{"compound": "MgSb6ZnZr10", "space_group": "P63/mcm, no. 193", "method": "ML-r²SCAN+rVV10", "estimated band gap [eV]": 0.00}
{"compound": "TiN(001)/ilmenite-type ZnTiO3(10−14) stack", "method": "ML-r²SCAN+rVV10 with HSE06 band edges", "electron barrier [eV]": 0.74}
{"compound": "Mg3MoO6", "space_group": "R-3, no. 148", "method": "ML-r²SCAN", "static dielectric constant": 25.0}
{"compound": "AuSe2Y", "space_group": "Pbcm, no. 57", "method": "ML-r²SCAN+rVV10", "electron effective mass [electron masses]": 0.51}